Task: estimate the ML-DFT (r2SCAN) result for the (001) surface of Cs4Rb3AlIn2Sb6 (P-1).
Answer: ionisation energy 2.39 eV

Task: estimate the ML-DFT (r2SCAN) result for the (212) surface of MnNbO4 (P-1).
Answer: ionisation energy 6.32 eV

Task: estimate the ML-DFT (r2SCAN) result for the (232) facet of Ta2SbO7 (P1, No. 1).
Answer: ionisation energy 6.99 eV

Task: estimate the ML-r2SCAN+rVV10 result for the (001) facet of PrCsP4 (P4/nbm, No. 125) (remark: 4f levels left out).
Answer: ionisation energy 1.44 eV